* Co2Ge(001) slab (Pnma, no. 62): ML-RPBE vacuum work function 4.4 eV